Estimates, from a fitted model

Columns: ML-estimated Debye temperature [K]; ML-estimated atomic volume [Å³]; ML-estimated thermal expansion coefficient α [10⁻⁶/K]; ML-estimated bulk modulus [GPa]; ML-estimated melting temperature [K]
In9Rh8Tb26 = 196, 25.8, 12, 65, 1270
CrH2C4 = 397, 10.15, 19, 30.8, 809
Fe3Gd2Si5 = 437, 15.33, 12, 133, 1704
Ca3Ge = 297, 31.6, 21, 32.8, 1329
Ca3Fe0.4Ga1.6Si3O12 = 641, 11.49, 7.4, 145, 1730
Se3Sn4Te (R3m, No. 160) = 190, 28.7, 17, 38.6, 975
Te3V2 = 215, 22.9, 15, 51, 1333
Bi2Cr2La2S9 = 278, 21.8, 13, 67, 1482
HfGa4Mo2 = 374, 15.84, 10, 158, 1718
OGe2 = 300, 18.06, 15, 43.3, 903
BaZn2WN4 = 351, 14.89, 9, 106, 1642
BrH3O3Zn2 = 259, 13.28, 15, 31.7, 816
MgCr1.87Rh0.13O4 = 611, 10.39, 5.4, 189, 2510
Ge3RuSc3 (C2/m, No. 12) = 362, 18.00, 12, 113, 1798
rubidium magnesium phosphate (RbMgPO4) = 400, 15.12, 17, 46.6, 1375
Be13Gd2 = 667, 11.05, 10, 102, 1946
Ba0.42Ni4Sb0.97Sn11.03 = 257, 21.8, 15, 85, 992
AlCuGd = 293, 19.48, 14, 77, 1341
FeMn2O7Rb = 333, 14.50, 11, 51, 1345
S7Sm2Zr2 = 314, 21.6, 12, 83, 1746
Ag3BaGdTe7Tl2 = 146, 30.3, 19, 35.3, 1056
Ge3NiSr = 321, 19.12, 16, 77, 1215
CuGa2P3 = 419, 18.71, 7.3, 92, 1280
Pd0.1Ni0.9 = 429, 11.33, 13, 185, 1664
Ni0.96S0.04 = 447, 11.00, 13, 189, 1633
Mn1.94Co0.06MgAs2 = 296, 19.69, 14, 53, 1452
W0.96Co0.04B4.2 = 784, 7.91, 4.8, 279, 2452
HfRuSc = 266, 19.30, 9, 124, 1832
Cu2NdO4Sb2Se2 = 254, 16.79, 15, 60, 1181
Sr2MnAs2 = 251, 27.4, 14, 44.7, 1603
Ca3Ir2O7 (Cmc21, No. 36) = 389, 12.20, 10, 155, 1753
La2Pd2Si = 209, 22.7, 13, 79, 1435